README: all listed values are machine-learned estimates of what the stated method would give and should not be cited as calculations or measurements. Some random noise has been added.

For a system consisting of the Ni_Zn substitutional defect and Ca substituting for Zn side by side in zinc-blende ZnTe, the ML-estimated HSE06 binding energy (cost of moving the two defects far apart, all species neutral) is about 0.3 eV.
In the ML-estimated HSE06 description of an interstitial Ta atom adjacent to the S-on-O substitution in Cu2O (Pn-3m), the binding energy (energy released when two neutral defects form a neutral pair) is about -0.1 eV.
ML-estimated HSE06 puts the binding energy (separated minus paired, all defects neutral) for an interstitial Cl atom with one Nb atom in place of a host Zn atom as its nearest neighbour in ZnTe at 3.31 eV.
For the binding energy (drop in energy from two distant neutral defects to one neutral pair) for one Pt atom in place of a host Ga atom paired with the Zr_i defect at nearest-neighbour distance in β-Ga2O3, the ML-estimated HSE06 value is about 1.9 eV.
Note on substitutional Si on the O site with an extra Co atom between lattice sites as its nearest neighbour in SnO2 (remark: all defects neutral): pair binding energy with ML-estimated HSE06 is 1.57 eV.
Density functional theory with ML-estimated HSE06 puts the defect binding energy (pair and separate parts all uncharged, positive means bound) for a single O vacancy in hexagonal La2O3 after capturing one C atom in an interstitial position at about 4.3 eV.
For a single Ti interstitial and one Sb atom in place of a host O atom side by side in rutile GeO2, ML-estimated HSE06 gives the pair stabilization energy (energy saved by combining two neutral defects into a neutral complex) as 0.26 eV.
For the neutral-pair binding energy (positive when the pair is more stable than its separate neutral parts) for zircon, ZrSiO4 containing the Sc_Zr substitutional defect and Ag at a site normally held by Zr as nearest neighbours, the ML-estimated HSE06 value is 0.3 eV.
The entry for As at a site normally held by Sb next to the Li interstitial in zinc-blende GaSb records the ML-estimated HSE06 defect-pair binding energy (all species neutral, positive for attraction) as about 0.09 eV.
We report the ML-estimated HSE06 neutral-state binding energy for W occupying one C site and Zr at an interstitial site side by side in C (Fd-3m) as 4.98 eV.
What does ML-estimated HSE06 give for the pairing energy (isolated neutral defects minus neutral pair, positive if bound) of the Br_C substitutional defect immediately neighbouring a vacancy left by a missing C atom in 4H-SiC? 3.5 eV.
If you need the pair binding strength (energy by which the neutral pair lies below its separate neutral constituents) for C substituting for O paired with Br substituting for O at nearest-neighbour distance in Sc2O3 (Ia-3), ML-estimated HSE06 gives about 3.76 eV.
Density functional theory with ML-estimated HSE06 puts the pair binding strength (energy by which the neutral pair lies below its separate neutral constituents) for the Bi_O substitutional defect paired with one S atom in place of a host O atom at nearest-neighbour distance in crystalline InGaZnO4, with Ga and Zn ordered in rows at 0.12 eV.
The ML-estimated HSE06 value of the pair stabilization energy (energy saved by combining two neutral defects into a neutral complex) for substitutional Si on the N site immediately neighbouring substitutional S on the N site in AlN is 3.9 eV.
Note that the ML-estimated HSE06 pair dissociation energy (energy needed to split the neutral pair into isolated neutral defects) for La occupying one Zr site with an extra Ru atom between lattice sites as its nearest neighbour in ZrSiO4 is 5.5 eV.
In the case of Ta at an interstitial site paired with one Mn atom in place of a host Mo atom at nearest-neighbour distance in bulk 2H-MoS2 (remark: all defects neutral), the pairwise binding energy from ML-estimated HSE06 is 1.6 eV.
For reference, the ML-estimated HSE06 pair dissociation energy (energy needed to split the neutral pair into isolated neutral defects) for a defect pair in anatase TiO2 with an empty Ti lattice site next to W at a site normally held by Ti is 2.3 eV.
